1. β-Al1.25In0.25Ga0.5O3/β-(InxGa1−x)2O3 (x = 0.25) (substrate: β-Ga2O3(010)): an ML model of a dielectric-dependent hybrid + spin-orbit coupling (remark: this method failed a lab check) ΔE_v (β-Al1.25In0.25Ga0.5O3 relative to β-In0.5Ga1.5O3) -0.18 eV
2. KNbO3/BiGaxSc1−xO3 (x = 0.25) (substrate: BaGeO3(001)): an ML model of a dielectric-dependent hybrid + spin-orbit coupling (remark: this method failed a lab check) ΔE_v (KNbO3 relative to BiGa0.25Sc0.75O3) -0.89 eV
3. NaNbO3/BiGaO3 (substrate: Sr0.5Pb0.5TiO3(001)): an ML model of a dielectric-dependent hybrid + spin-orbit coupling (remark: this method failed a lab check) ΔE_v (NaNbO3 relative to BiGaO3) -0.95 eV
4. NaSbO3/LaAl0.25Sc0.75O3 on KTaO3(001): an ML model of a dielectric-dependent hybrid + spin-orbit coupling (remark: this method failed a lab check) ΔE_v (NaSbO3 relative to LaAl0.25Sc0.75O3) -0.64 eV